| Formula | Theory | Remark | Separation work [J/m²] |
|---|---|---|---|
| P3221 SiO2(10-10) on R-3m Sr2NBr(0001), fit 2 | ML-r2SCAN+rVV10 | this method failed a lab check | 0.99 |
| BaTiF₆(011̄2) (R3̄m) on a PrBr₃(101̄0) (P6₃/m) substrate | ML-r2SCAN+rVV10 | this method failed a lab check | 0.35 |
| P-4m2 CdZnTe2(112) [zincblende (110)] on P-3m1 SrZn2As2(0001) | ML-r2SCAN+rVV10 | this method failed a lab check | 0.50 |
| MoO₂(101̄) (P2₁/c) on a Pd₂Si(0001) (P6̄2m) substrate | ML-r2SCAN+rVV10 | this method failed a lab check | 1.50 |
| F-43m BeS(100) on P-4m2 AlInP2(100) [zincblende (110)] | ML-r2SCAN+rVV10 | this method failed a lab check | 0.88 |
| PdTe₂(0001) (P3̄m1) on a MgTa₂O₆(101) (P4₂/mnm) substrate | ML-r2SCAN+rVV10 | this method failed a lab check | 0.34 |
| BP(110) (F4̄3m) on a HfN(100) (Fm3̄m) substrate | ML-r2SCAN+rVV10 | this method failed a lab check | 2.20 |
| CdCl₂(0001) (R3̄m) on a CdS(0001)A (P6₃mc) substrate, lattice match 3 | ML-r2SCAN+rVV10 | this method failed a lab check | 0.27 |
| W(110) (Im3̄m) on a Cu₂ZnGeTe₄(001) (I4̄) substrate | ML-r2SCAN+rVV10 | this method failed a lab check | 2.65 |
| YGe(111) (Cmcm) on a Pa(110) (I4/mmm) substrate | ML-r2SCAN+rVV10 | this method failed a lab check | 2.43 |
| YB₆(110) (Pm3̄m) on an YScO₃(100) (Pnma) substrate, lattice match 2 | ML-r2SCAN+rVV10 | this method failed a lab check | 2.16 |
| P21/m Ir4Si5(001) on P63/mmc BN(0001) | ML-r2SCAN+rVV10 | this method failed a lab check | 0.38 |
| BaCu₂Se₂(001) (Pnma) on a PbTiO₃(210) (P4mm) substrate | ML-r2SCAN+rVV10 | this method failed a lab check | 1.21 |
| Ni₂Si(001) (Pnma) on a TiO₂(101) (I4₁/amd) substrate | ML-r2SCAN+rVV10 | this method failed a lab check | 1.31 |
| Mg(0001) (P6₃/mmc) on a Bi₂MgO₆(110) (P4₂/mnm) substrate | ML-r2SCAN+rVV10 | this method failed a lab check | 5.92 |
| CdTe(110) (F4̄3m) on a Li₂O(111) (Fm3̄m) substrate | ML-r2SCAN+rVV10 | this method failed a lab check | 0.20 |
| BaO(100) (Fm3̄m) on a La₂Zr₂O₇(110) (Fd3̄m) substrate | ML-r2SCAN+rVV10 | this method failed a lab check | 0.91 |
| Te(101̄0) (P3₁21) on a PbTiO₃(100) (P4mm) substrate | ML-r2SCAN+rVV10 | this method failed a lab check | 0.37 |
| Si₃Ge(112) (P4̄m2) [diamond structure (110)] on an AgAlTe₂(101) (I4̄2d) substrate | ML-r2SCAN+rVV10 | this method failed a lab check | 1.07 |
| Mo(110) (Im3̄m) on a Ba₂NF(101̄4) (R3̄m) substrate | ML-r2SCAN+rVV10 | this method failed a lab check | 1.61 |
| P42/mnm GeO2(100) on F-43m GaAs(100), fit 2 | ML-r2SCAN+rVV10 | this method failed a lab check | 0.77 |
| Pm-3m TaIr3(100) on P63/mmc CuS(0001) | ML-r2SCAN+rVV10 | this method failed a lab check | 3.52 |
| LaN(100) (Fm3̄m) on a C(110) (Fd3̄m) substrate | ML-r2SCAN+rVV10 | this method failed a lab check | 1.51 |
| As₂Se₃(010) (P2₁/c) on a Ba₂PdF₆(100) (Cmce) substrate | ML-r2SCAN+rVV10 | this method failed a lab check | 0.32 |